Surrogate-model predictions

compound, symmetry, system, theory, remark, result
wurtzite ZnO, -, B-for-Zn substitution complexed with a Zn vacancy, surrogate HSE, shallow levels aren't counted, transition level above valence band (0/-1) 0.8 eV
3C-carborundum, "F-43m, #216", "vacancy-assisted diffusion of substitutional W on Si sites, 1+ charge state", ML-predicted HSE, -, migration barrier 5.82 eV
monoclinic zirconium oxide, "P21/c, #14", Mg–Be defect pair (Mg_Zr–Be_Zr), ML-HSE, -, binding energy (positive if they attract) (Fermi level at mid-gap) -0.42 eV
AlN, P63mc, "C migration by the interstitial mechanism, wurtzite, charge 0", ML-predicted HSE, -, migration barrier 1.78 eV